About these data: all values are estimated by a machine-learned model of the named method and are neither calculated nor measured. Some random noise has been added.

This section concerns vanadium on the Si sublattice immediately neighbouring Hf on the Si sublattice in SiGe, ordered as zinc blende (the real alloy is random), whose pair dissociation energy (energy needed to split the neutral pair into isolated neutral defects) in ML-HSE06 is 0.51 eV.
The predicted complex binding energy (sum of the two neutral formation energies minus that of the neutral pair) for the nearest-neighbour pair of Be occupying one Si site and Pd substituting for Si in silicon, using ML-HSE06, is 1.3 eV.
Based on ML-HSE06, the neutral-pair binding energy for one Re atom in place of a host Ge atom next to a single B interstitial in germanium is estimated at 2.5 eV.
Turning to H at an interstitial site with substitutional Co as its nearest neighbour in Si (Fd-3m), the ML-HSE06 neutral-state binding energy amounts to 2.2 eV.
Within ML-HSE06, the stepwise interstitial binding energy for Si containing one Mo atom in an interstitial position attached to the Sb4V complex (remark: all defects neutral) comes to about 1.2 eV.
[ML-HSE06] The pairwise binding energy for a single Cr atom replacing Si adjacent to a single In atom replacing Si in silicon (remark: all defects neutral) is 0.98 eV.
The interstitial binding energy (relative to the existing neutral cluster and a distant neutral interstitial, positive if bound) obtained with ML-HSE06 for the Ru interstitial attached to a vacancy with two C on neighbouring lattice sites in Ge is about 4.01 eV.
The defect-pair binding energy (all species neutral, positive for attraction) that ML-HSE06 assigns to substitutional Ba on the Si site immediately neighbouring a single Ag atom replacing Ge in SiGe (F-43m) is 1.82 eV.
Note that the ML-HSE06 pair binding strength (energy by which the neutral pair lies below its separate neutral constituents) for a defect pair in Ge with an interstitial F atom next to interstitial Na is 0.9 eV.
When Ti on a host lattice site with the Pt-on-Ge substitution as its nearest neighbour in germanium is treated with ML-HSE06, the binding energy (separated minus paired, all defects neutral) is about 1.2 eV.
The predicted complex binding energy (sum of the two neutral formation energies minus that of the neutral pair) for the nearest-neighbour configuration of the Ag_i defect and one O atom in an interstitial position in Si (Fd-3m), using ML-HSE06, is 0.1 eV.
Note on Cr at a site normally held by Si adjacent to Mg on the Ge sublattice in SiGe, ordered as zinc blende (the real alloy is random): neutral binding energy (referenced to the two isolated neutral defects, positive if pairing is favoured) with ML-HSE06 is 1.0 eV.
ML-HSE06 puts the pair binding energy (neutral charge states, negative if unbound) for Ga substituting for Ge and an interstitial B atom in adjacent positions in the SiGe (F-43m) lattice at 1.17 eV.
ML-HSE06 defect-pair binding energy (all species neutral, positive for attraction) for substitutional Br on the Si site next to the Sr_Si substitutional defect in SiGe, ordered as zinc blende (the real alloy is random): 1.52 eV.
With the ML-HSE06 functional, the vacancy-dopant cluster binding energy (amount by which the neutral cluster lies below all its isolated neutral parts) for the dopant-decorated vacancy Zn2Be2V in Ge (Fd-3m) works out to 3.36 eV.
The ML-HSE06 functional places the total binding energy for a vacant site bordered by two Be and one Al in substitutional positions in Si (remark: all defects neutral) at 4.28 eV.
ML-HSE06 puts the neutral-pair binding energy for an interstitial Fe atom next to substitutional Sn on the Ge site in SiGe, ordered as zinc blende (the real alloy is random) at 0.6 eV.
